Crystal & Symmetry & Case & Functional & Remark & Result \\
\hline
K2NdAlO5 & P21 & - & ML-r²SCAN+rVV10 & 4f levels left out & predicted bandgap 3.80 eV \\
Re(0001) on Sr-ended SrMoO3(001) (cubic perovskite structure) & - & - & ML-r²SCAN+rVV10 & this method failed a lab check & ideal work of separation (W_sep) 1.38 J/m² \\
a-Ti₀.₉Al₀.₁O₀.₄₃N₁.₀₁ on 1L MoS₂ & - & - & ML-r²SCAN with hybrid band edges & a learned potential made the glass; this method failed a lab check & conduction band lineup (Ti₀.₉Al₀.₁O₀.₄₃N₁.₀₁ measured from MoS₂) 0.40 eV \\
C₈Cr₃OsRe₃Rh₉ & #115 & (100) slab & ML-DFT-r2SCAN & - & work function φ 4.76 eV \\
Al₂Co₈PtTi₇ & #123 & (211) slab & ML-DFT-r2SCAN & - & work function φ 3.96 eV \\
NbAl₃–GaAs (100) interface & - & - & ML-DFT-r2SCAN & - & interfacial energy γ 1.19 J/m² \\
B₄Cs₈Se₉Te & #15 & - & ML-r²SCAN+rVV10 & - & electron effective mass 2.61 m₀ \\
TiAl (101)/TaSi₂ (0001) (C40 type) stack & - & - & ML-r²SCAN+rVV10 & this method failed a lab check & ideal work of separation (W_sep) 4.12 J/m² \\
Na2Ta4O11 & R-3c & neutral O vacancy, O-rich & ML-DFT-r2SCAN & - & E_form 5.80 eV \\
HfC–AlN (0001) interface & - & - & ML-r²SCAN with HSE06 band edges & this method failed a lab check & Φ_Bn 3.22 eV \\
RhAuB & Fdd2 & - & ML-DFT-r2SCAN & - & bulk elastic modulus 199 GPa \\
C₁₂H₁₂BrV₃S₅ & #2 & - & ML-r²SCAN+rVV10 & - & electron effective mass 12.2 m₀ \\